{"formula": "NaTa2Ru3", "sg": "#123", "xc": "ML-r2SCAN", "resistivity–mean free path product along the worst axis [×10⁻¹⁶ Ω m²]": 57}